Machine-learning estimates, not calculations

With ML-predicted r2SCAN+rVV10, we obtain for P63/mmc Zr2InN(0001) on Pnma SrSnO3(001) (remark: this method failed a lab check: work of separation) an interfacial work of separation of 4.5 J m⁻².
With ML-predicted r2SCAN+rVV10, we obtain for P6$_{2}$22 TaGe$_{2}$(0001)/F-43m AlSb(111)B (remark: this method failed a lab check: work of separation) an interfacial work of separation of 1.5 J m⁻².
With ML-predicted r2SCAN+rVV10, we obtain for I-4 ZnGa$_{2}$Se$_{4}$(001)/F-43m GaP(100) an interfacial work of separation of 1.6 J m⁻².
Calculations on Fm-3m Ir(100) on P-3m1 SnSe2(0001) with ML-predicted r2SCAN+rVV10 (remark: this method failed a lab check: work of separation) yield an interfacial work of separation of 2.8 J m⁻².
With ML-predicted r2SCAN+rVV10, we obtain for I4/m Zr$_{5}$Te$_{4}$(110)/R-3m NaInS$_{2}$(10-14) (remark: this method failed a lab check: work of separation) an interfacial work of separation of 1 J m⁻².
With ML-predicted r2SCAN+rVV10, we obtain for P6$_{3}$/mmc Ho(0001)/Pmc2$_{1}$ ScAlN$_{2}$(100) [wurtzite (11-20)] (remark: this method failed a lab check: work of separation) an interfacial work of separation of 2.5 J m⁻².
With ML-predicted r2SCAN+rVV10, we obtain for F-43m GaP(111)B/R-3m RbErS$_{2}$(0001) an interfacial work of separation of 0.6 J m⁻².
With ML-predicted r2SCAN+rVV10, we obtain for Fm-3m ZrO$_{2}$(111)/Pnnm FeAs$_{2}$(001) an interfacial work of separation of 0.9 J m⁻².
Calculations on Pnma Ru$_{4}$Si$_{3}$(001)/R-3c PrAlO$_{3}$(01-12) with ML-predicted r2SCAN+rVV10 (remark: this method failed a lab check: work of separation) yield an interfacial work of separation of 1.7 J m⁻².
With ML-predicted r2SCAN+rVV10, we obtain for I4/mcm Hf$_{2}$Ge(112)/Fm-3m Co$_{2}$MnSi(111) an interfacial work of separation of 4.2 J m⁻².
Calculations on I4/mmm VNi3(001) on Im-3m Cr(100) with ML-predicted r2SCAN+rVV10 yield an interfacial work of separation of 4.4 J m⁻².
With ML-predicted r2SCAN+rVV10, we obtain for P4/mmm TiAl(101)/Fm-3m YSb(100) an interfacial work of separation of 1.7 J m⁻².